Estimates, from a fitted model

RT ML-estimated highest Γ-point phonon frequency of CrSI: 378 cm⁻¹
Typical value at room temperature, ML-estimated highest optical mode frequency of BaLa2NiSe5: 243 cm⁻¹
Parameter used for La0.9Sr0.1CoO3 (space group R-3c) — ML-estimated highest optical mode frequency: 680 cm-1